# Machine-learning estimates

Q: What does ML-r2SCAN+rVV10 with HSE06 band edges give for a vacancy on the Al sublattice in monoclinic AlBrCl6 in P21 (remark: further charges may be stable)?
A: The (+/0) CTL above the VBM is 0.84 eV.

Q: What does ML-r2SCAN with HSE06 band edges give for interstitial Be in Cd2BeO3 in Imm2 (remark: further charges may be stable)?
A: The (+/0) CTL above the VBM is 1.94 eV.

Q: What does ML-HSE give for a Ga-on-Li antisite in orthorhombic K2LiGaAs2 in Cmce (remark: further charges may be stable)?
A: The (+/0) CTL above the VBM is 1.27 eV.

Q: What does ML-HSE give for Mg incorporated on the Cu sublattice in monoclinic Cu2ZnSiTe2S2 in C2 (remark: further charges may be stable)?
A: The (+/0) CTL above the VBM is 1.69 eV.

Q: What does ML-r2SCAN+rVV10 with HSE06 band edges give for In incorporated on the Cd sublattice in monoclinic Cd3Se2S in Cc (remark: further charges may be stable)?
A: The (+/0) CTL above the VBM is 1.67 eV.

Q: What does ML-HSE give for a native N interstitial in monoclinic BaGeN2 in P21/c (remark: further charges may be stable)?
A: The (+/0) CTL above the VBM is 1.00 eV.

Task: estimate the ML-HSE result for Cl on S's site in ZnGa2S4 in R-3m (remark: further charges may be stable).
Answer: (+/0) CTL above the VBM 1.77 eV

Task: estimate the ML-r2SCAN with HSE06 band edges result for Cl incorporated on the O sublattice in cubic SnO in F-43m (remark: further charges may be stable).
Answer: (+/0) CTL above the VBM 1.18 eV

Task: estimate the ML-r2SCAN+rVV10 with HSE06 band edges result for In incorporated on the Cd sublattice in rhombohedral Cd5SeS4 in R3m (remark: further charges may be stable).
Answer: (+/0) CTL above the VBM 1.67 eV

Q: What does ML-HSE give for Cr incorporated on the Cu sublattice in monoclinic Cu2HgSiTe2S2 in C2 (remark: further charges may be stable)?
A: The (+/0) CTL above the VBM is 0.64 eV.

Q: What does ML-r2SCAN with HSE06 band edges give for Cl on O's site in BaNb2O6 in Pbam (remark: further charges may be stable)?
A: The (+/0) CTL above the VBM is 3.65 eV.

Q: What does ML-DD-RSH-CAM give for Ti incorporated on the Al sublattice in rhombohedral AgAlO2 in R-3m (remark: further charges may be stable)?
A: The (+/0) CTL above the VBM is 2.56 eV.

Q: What does ML-HSE give for In vacancy in Zn5In5As3P2S5 in P-4m2 (remark: further charges may be stable)?
A: The (+/0) CTL above the VBM is 0.52 eV.

Task: estimate the ML-HSE result for Zn incorporated on the Ga sublattice in cubic GaP in F-43m (remark: further charges may be stable).
Answer: (+/0) CTL above the VBM 0.01 eV

Task: estimate the ML-DD-RSH-CAM result for Nb incorporated on the Hg sublattice in tetragonal Na2HgO2 in I4/mmm (remark: further charges may be stable).
Answer: (+/0) CTL above the VBM 3.35 eV

Task: estimate the ML-HSE result for P incorporated on the As sublattice in tetragonal Ta4Co5As5 in I-4 (remark: further charges may be stable).
Answer: (+/0) CTL above the VBM 0.65 eV

Q: What does ML-HSE give for interstitial Hf in SrHfS3 in R3c (remark: further charges may be stable)?
A: The (+/0) CTL above the VBM is 2.47 eV.

Q: What does ML-r2SCAN+rVV10 with HSE06 band edges give for a native S interstitial in monoclinic Zn3TeS2 in Cc (remark: further charges may be stable)?
A: The (+/0) CTL above the VBM is 0.37 eV.

Q: What does ML-HSE give for Mn incorporated on the Mg sublattice in cubic MgZn7Se8 in F-43m (remark: further charges may be stable)?
A: The (+/0) CTL above the VBM is 0.01 eV.

Task: estimate the ML-HSE result for the Mn interstitial in orthorhombic P in Cmce (remark: further charges may be stable).
Answer: (+/0) CTL above the VBM 0.26 eV

Q: What does ML-DD-RSH-CAM give for O vacancy in Dy4O5Se in P-3m1 (remark: further charges may be stable; 4f levels left out)?
A: The (+/0) CTL above the VBM is 2.80 eV.

Task: estimate the ML-r2SCAN with HSE06 band edges result for a vacancy on the O sublattice in triclinic La3AcSi4O13 in P-1 (remark: further charges may be stable).
Answer: (+/0) CTL above the VBM 2.41 eV

Task: estimate the ML-r2SCAN+rVV10 with HSE06 band edges result for Y incorporated on the Zn sublattice in rhombohedral ZnLaSbTe in R3m (remark: further charges may be stable).
Answer: (+/0) CTL above the VBM 0.86 eV

Q: What does ML-r2SCAN+rVV10 with HSE06 band edges give for Ni incorporated on the Mg sublattice in tetragonal MgHgCd2S4 in I-42m (remark: further charges may be stable)?
A: The (+/0) CTL above the VBM is 0.53 eV.